Estimates, from a fitted model

For each compound: ML-estimated mean atomic volume [Å³ per atom]; ML-estimated melting temperature T_m [K]; ML-estimated enthalpy of formation [eV/atom]; ML-estimated total thermal conductivity [W m⁻¹ K⁻¹]
GdRb3Se3O12 (space group Cc) 17.4 970 -1.72 1.25
Fe2Sn9Cs 26 840 -0.12 4.17
Nd5CoW3O16 12.6 1900 -3.00 1.93
Cs2BiPSO8 17.7 1000 -2.03 0.85
Ge3P0.5Sb1.5O9 (space group P6_3/m) 14.3 1200 -1.84 2.35
Cr3Y4LiBa3F28 13.6 1200 -3.85 1.19
PtPd2 14.8 1800 -0.02 68
LiAs0.1V0.9Ge2O6 11.3 1500 -2.17 4.04
La2CoIr0.22Ti0.78O6 12.3 2000 -3.06 2.16
CaAs2HF12.9I0.1 14.2 410 -2.50 1.29
SrH7C2VO8 9.7 760 -1.47 1.63
Tl2Sn2Te15C12Ti12 20 1300 -0.43 3.11
C7H5BrO5Ba 12.1 670 -0.80 1.86
WZnSr2S6 23 1300 -1.38 0.96
InBe2YSe5 22 1400 -1.15 1.55
Mn3HfB2 10.8 2000 -0.50 20.2